Approximate values from a learned model for known or invented materials (not calculations).

| Formula | Theory | Remark | Static relative permittivity |
|---|---|---|---|
| amorphous Cr64Ba36 oxide | ML-r2SCAN meta-GGA | a learned potential made the glass | 12 |
| melt-quenched amorphous Al<sub>0.37</sub>Si<sub>0.34</sub>Hf<sub>0.29</sub>O<sub>1.189</sub>N<sub>0.418</sub> | ML-r2SCAN meta-GGA | a learned potential made the glass | 11 |
| melt-quenched amorphous 85HfO<sub>2</sub>·15TeO<sub>2</sub> | ML-r2SCAN meta-GGA | a learned potential made the glass | 19 |
| amorphous Zn81As19 oxide | ML-r2SCAN meta-GGA | a learned potential made the glass | 12 |
| melt-quenched amorphous Ge<sub>10</sub>Te<sub>53</sub>Se<sub>32</sub>S<sub>5</sub> | ML-r2SCAN meta-GGA | a learned potential made the glass | 22 |
| amorphous Si77Y23 oxide | ML-r2SCAN meta-GGA | a learned potential made the glass | 6.5 |
| melt-quenched amorphous 62.6La<sub>2</sub>O<sub>3</sub>·37.4TiO<sub>2</sub> | ML-r2SCAN meta-GGA | a learned potential made the glass | 25 |
| melt-quenched amorphous 60HfO<sub>2</sub>·21TiO<sub>2</sub>·19ZrO<sub>2</sub> | ML-r2SCAN meta-GGA | a learned potential made the glass | 22 |
| amorphous Ge78Hf22 oxynitride with 58% N | ML-r2SCAN meta-GGA | a learned potential made the glass | 13 |
| melt-quenched amorphous Si<sub>43</sub>Te<sub>57</sub> | ML-r2SCAN meta-GGA | a learned potential made the glass | 11 |
| melt-quenched amorphous 55.4ZnO·42.1SnO<sub>2</sub>·2.6Ga<sub>2</sub>O<sub>3</sub> | ML-r2SCAN meta-GGA | a learned potential made the glass | 14 |
| melt-quenched amorphous 81.7ZnO·18.3Al<sub>2</sub>O<sub>3</sub> | ML-r2SCAN meta-GGA | a learned potential made the glass | 11 |
| melt-quenched amorphous 54.2HfO<sub>2</sub>·17.5Y<sub>2</sub>O<sub>3</sub>·25.3SiO<sub>2</sub>·3La<sub>2</sub>O<sub>3</sub> | ML-r2SCAN meta-GGA | a learned potential made the glass | 16 |
| amorphous Sb59Nb22Ge13Si6 oxide | ML-r2SCAN meta-GGA | a learned potential made the glass | 15 |
| melt-quenched amorphous 77HfO<sub>2</sub>·16ZrO<sub>2</sub>·7SrO | ML-r2SCAN meta-GGA | a learned potential made the glass | 19 |
| amorphous Si82Ta18 oxide | ML-r2SCAN meta-GGA | a learned potential made the glass | 5.2 |
| melt-quenched amorphous 36.8MgO·14.9In<sub>2</sub>O<sub>3</sub>·28.7WO<sub>3</sub>·19.5ZnO | ML-r2SCAN meta-GGA | a learned potential made the glass | 14 |
| melt-quenched amorphous Ta<sub>0.46</sub>Al<sub>0.34</sub>B<sub>0.2</sub>O<sub>1.425</sub>N<sub>0.356</sub> | ML-r2SCAN meta-GGA | a learned potential made the glass | 13 |
| melt-quenched amorphous Y<sub>0.69</sub>Si<sub>0.21</sub>B<sub>0.1</sub>O<sub>1.354</sub>N<sub>0.167</sub> | ML-r2SCAN meta-GGA | a learned potential made the glass | 15 |
| melt-quenched amorphous Ta<sub>42</sub>Ge<sub>32</sub>Se<sub>26</sub> | ML-r2SCAN meta-GGA | a learned potential made the glass | 19 |
| amorphous C53Ti47 oxide | ML-r2SCAN meta-GGA | a learned potential made the glass | 13 |
| amorphous Si52La48 oxide | ML-r2SCAN meta-GGA | a learned potential made the glass | 14 |
| melt-quenched amorphous 85.2Al<sub>2</sub>O<sub>3</sub>·14.8BaO | ML-r2SCAN meta-GGA | a learned potential made the glass | 9 |
| melt-quenched amorphous 31.1CaO·31.1WO<sub>3</sub>·26.7SiO<sub>2</sub>·11.1Al<sub>2</sub>O<sub>3</sub> | ML-r2SCAN meta-GGA | a learned potential made the glass | 8 |
| melt-quenched amorphous 84.7SrO·13.3TiO<sub>2</sub>·2Bi<sub>2</sub>O<sub>3</sub> | ML-r2SCAN meta-GGA | a learned potential made the glass | 14 |
| melt-quenched amorphous 49ZnO·38GeO<sub>2</sub>·11HfO<sub>2</sub>·2SnO<sub>2</sub> | ML-r2SCAN meta-GGA | a learned potential made the glass | 12 |
| melt-quenched amorphous Ga<sub>0.54</sub>W<sub>0.46</sub>O<sub>0.855</sub>N<sub>0.89</sub> | ML-r2SCAN meta-GGA | a learned potential made the glass | 14 |
| melt-quenched amorphous 40.7SnO<sub>2</sub>·16.3In<sub>2</sub>O<sub>3</sub>·27.9ZnO·15.1ZrO<sub>2</sub> | ML-r2SCAN meta-GGA | a learned potential made the glass | 16 |
| amorphous Hf41Ba34Nb20Al5 oxide | ML-r2SCAN meta-GGA | a learned potential made the glass | 16 |
| melt-quenched amorphous Ge<sub>71</sub>Sb<sub>12</sub>Se<sub>17</sub> | ML-r2SCAN meta-GGA | a learned potential made the glass | 25 |
| melt-quenched amorphous 81SiO<sub>2</sub>·9.5Y<sub>2</sub>O<sub>3</sub>·9.5Al<sub>2</sub>O<sub>3</sub> | ML-r2SCAN meta-GGA | a learned potential made the glass | 6.2 |
| amorphous Mg34Zn33Ga33 oxide | ML-r2SCAN meta-GGA | a learned potential made the glass | 11 |